Machine-learning estimates, not calculations

ML-predicted r2SCAN+rVV10 gives I-42d AgAlTe2(110) with a F-43m ScNiSb(110) overlayer a work of separation of 1.59 J/m².
ML-predicted r2SCAN+rVV10 predicts that I4/mcm V5Si3(100) on Fm-3m PbTe(110) (remark: this method failed a lab check: work of separation) has a work of separation of 2.24 J/m².
ML-predicted r2SCAN+rVV10 predicts that Cmc21 Rb2Se3(110) with an Ibam Ba2ZnAs2(110) overlayer has a work of separation of 0.58 J/m².
ML-predicted r2SCAN+rVV10 gives P3121 BeF2(10-11) with an I4/mmm WSi2(110) overlayer (remark: this method failed a lab check: work of separation) a work of separation of 0.75 J/m².
ML-predicted r2SCAN+rVV10 gives a film of Pd(111) on Pd-terminated PdCoO2(0001) (delafossite type) (remark: this method has passed no lab check, and failed one on pairs that react) a work of separation of 4.03 J/m².
ML-predicted r2SCAN+rVV10 gives Pm-3m ScRh3(100) with a Fm-3m NbC(100) overlayer a work of separation of 3.42 J/m².
ML-predicted r2SCAN+rVV10 predicts that R-3m MoB2(01-12) with a Cmcm LaRh(010) overlayer has a work of separation of 2.37 J/m².
ML-predicted r2SCAN+rVV10 gives P4132 Mo3Al2C(100) on I4/mcm BaTe2(112) (remark: this method failed a lab check: work of separation) a work of separation of 1.64 J/m².
ML-predicted r2SCAN+rVV10 gives I-42d AgInS2(101) with a R-3m PtTe(0001) overlayer (remark: this method failed a lab check: work of separation) a work of separation of 0.41 J/m².
ML-predicted r2SCAN+rVV10 predicts that Fd-3m LaRh2(100) with a C2/c Cu6Sn5(001) overlayer has a work of separation of 2.98 J/m².
ML-predicted r2SCAN+rVV10 gives R-3c GaF3(0001) with a Pm-3m PrHg(111) overlayer (remark: this method failed a lab check: work of separation) a work of separation of 2.97 J/m².
ML-predicted r2SCAN+rVV10 predicts that I4/mcm Ta2Si(101) on Im-3m W(111) has a work of separation of 5.13 J/m².
ML-predicted r2SCAN+rVV10 gives Pm-3m PrCd(111) with a Fm-3m NiSi2(111) overlayer a work of separation of 2.38 J/m².
ML-predicted r2SCAN+rVV10 predicts that P4/mmm TaRu(110) with a Cmcm Zr3AlN(021) overlayer has a work of separation of 4.43 J/m².
ML-predicted r2SCAN+rVV10 predicts that P63/mmc GaSe(0001) with a P21/m ZrSe3(001) overlayer has a work of separation of 0.25 J/m².
ML-predicted r2SCAN+rVV10 predicts that Fm-3m Co2MnSi(111) with a Fm-3m ScS(100) overlayer has a work of separation of 2.35 J/m².
ML-predicted r2SCAN+rVV10 predicts that R-3m RbTmS2(10-11) with a P63/mmc Os(0001) overlayer (remark: this method failed a lab check: work of separation) has a work of separation of 1.24 J/m².
ML-predicted r2SCAN+rVV10 predicts that P2/c InNbO4(010) on Pnma Sn2S3(001) has a work of separation of 0.4 J/m².
ML-predicted r2SCAN+rVV10 gives Cmcm ScSi(001) with a P-62m Pt2Ge(11-21) overlayer a work of separation of 3.71 J/m².
ML-predicted r2SCAN+rVV10 gives P-3m1 TiSe2(0001) with a Pm-3m ErMg(111) overlayer a work of separation of 2.48 J/m².
ML-predicted r2SCAN+rVV10 gives V(110) on WB(112) (α-MoB structure) (remark: this method has passed no lab check, and failed one on pairs that react) a work of separation of 5.48 J/m².
ML-predicted r2SCAN+rVV10 predicts that C2/m NbTe2(10-1) with a Fd-3m ZrW2(110) overlayer has a work of separation of 2.25 J/m².
ML-predicted r2SCAN+rVV10 predicts that a film of Li(110) on TiSi2(010) (C54 structure) (remark: this method has passed no lab check, and failed one on pairs that react) has a work of separation of 1.84 J/m².
ML-predicted r2SCAN+rVV10 gives C2/m CoGe(001) with a P4/mmm NbIr(110) overlayer a work of separation of 4.5 J/m².